compound & functional & remark & electron Schottky barrier [eV] \\
\hline
As(0001)/SrO(100) Schottky contact & ML-r2SCAN+rVV10 with HSE06 band edges & this method failed a lab check & 3.72 \\
Nb2Se(100)/Na2Te(111) Schottky contact & ML-r2SCAN+rVV10 with HSE06 band edges & this method failed a lab check & 0.88 \\
HfSiS(001)/NaInS2(10-14) Schottky contact & ML-r2SCAN+rVV10 with HSE06 band edges & this method failed a lab check & 1.52 \\
Zn(0001)/CaO(100) Schottky contact, fit 2 & ML-r2SCAN+rVV10 with HSE06 band edges & this method failed a lab check & 2.44 \\
FeAl3Si2(001)/MoSe2(0001) Schottky contact & ML-r2SCAN+rVV10 with HSE06 band edges & this method failed a lab check & 0.50 \\
cubic TaN(100)/NaYSe2(10-14) (R-3m) Schottky contact & ML-r2SCAN+rVV10 with HSE06 band edges & this method failed a lab check & 0.40 \\
ScPt(110)/BeSe(110) Schottky contact & ML-r2SCAN+rVV10 with HSE06 band edges & this method failed a lab check & 1.32 \\
I4/mmm In(001) on Cmc21 K2Se3(110) & ML-r2SCAN+rVV10 with HSE06 band edges & this method failed a lab check & 0.49 \\